Machine-learning estimates for materials that may not exist (not simulated directly).

crystal & symmetry & method & result \\
\hline
Fe$_7$Ge$_5$O$_{18}$ & P4$_2$/n & ML-r2SCAN+U & bulk modulus K 162 GPa \\
ZrSnO$_3$ & R3m & ML-r2SCAN, quasi-harmonic to first order & r2SCAN-calculated average linear thermal expansivity at room temperature 4.0 ×10⁻⁶ K⁻¹ \\